Surrogate-model predictions for possibly hypothetical materials (not simulated directly):

When a Si-on-Ga substitution (SiGa) in Ga₂GeSe in I-42d is calculated with ML-hybrid DFT (HSE06) (remark: further charges may be stable), the (+/0) level relative to the valence band maximum is 1.20 eV.